Rough figures, taken from calculations and perturbed at random.

For Bi substituting for As at the Al$_{0.5}$Ga$_{0.5}$As/GaAs(001) heterointerface (0.78×10¹⁴ per cm²), we find the approximate DFT (r2SCAN) change in the band discontinuities ΔE$_v$ and ΔE$_c$ (Al$_{0.5}$Ga$_{0.5}$As minus GaAs) to be about 0.01 eV.
[approximate hybrid DFT (HSE06)] The change in the band discontinuities ΔE$_v$ and ΔE$_c$ (In$_{0.25}$Ga$_{0.75}$As minus GaAs) for Al in place of Ga or In at the interface of In0.25Ga0.75As on GaAs(001) (1.56×10¹⁴ per cm²) is about 0.00 eV.
Approximate DFT (r2SCAN) predicts the change in the band discontinuities ΔE$_v$ and ΔE$_c$ (In$_{0.5}$Al$_{0.5}$P minus In$_{0.5}$Ga$_{0.5}$P) for As in place of P at the interface of In0.5Al0.5P on In0.5Ga0.5P(001) (0.78×10¹⁴ per cm²) to be 0.01 eV.
With the approximate hybrid DFT (HSE06) functional, the change in the band discontinuities ΔE$_v$ and ΔE$_c$ (AlAs minus GaAs) for Bi substituting for As at the AlAs/GaAs(001) heterointerface (1.56×10¹⁴ per cm²) works out to about 0.01 eV.
Based on approximate DFT (r2SCAN), the change in the band discontinuities ΔE$_v$ and ΔE$_c$ (Al$_{0.25}$Ga$_{0.75}$As minus GaAs) for In in place of Al or Ga at the interface of Al0.25Ga0.75As on GaAs(001) (0.78×10¹⁴ per cm²) is estimated at 0.0 eV.
[approximate DFT (r2SCAN)] The change in the band offsets of Si$_{0.75}$Ge$_{0.25}$ relative to Si for N in place of Ge or Si at the interface of Si0.75Ge0.25 on Si(110) (1.19×10¹⁴ per cm²) (remark: another sort of site lies lower; the alloy is an ordered stand-in) is 0.00 eV.
The short answer is that the approximate DFT (r2SCAN) change in the band discontinuities ΔE$_v$ and ΔE$_c$ (InAs minus GaSb) for Bi in place of Sb at the interface of InAs on GaSb(001) (1.33×10¹⁴ per cm²) is about 0.0 eV.
